Surrogate-model predictions

| compound | functional | work of separation [J/m²] |
|---|---|---|
| cubic BAs (100)/cubic RbCl (100) interface | surrogate r²SCAN+rVV10 | 0.44 |